Machine-learning estimates, not calculations

crystal; theory; remark; work of separation [J/m^2]
film of cubic Laves phase ZrW₂(100) on P-AuBr(001); ML-estimated r2SCAN+rVV10; this method failed a lab check: work of separation; 1.93
film of hexagonal GaN(112̄0) on orthorhombic LaGaO₃(100); ML-estimated r2SCAN+rVV10; -; 1.6
Pm-3m ZrRu(100) on C2/m In2Ge2O7(010); ML-estimated r2SCAN+rVV10; this method failed a lab check: work of separation; 3.13
film of pyrite-type CuS₂(100) on tetragonal CoPt(001); ML-estimated r2SCAN+rVV10; -; 2.84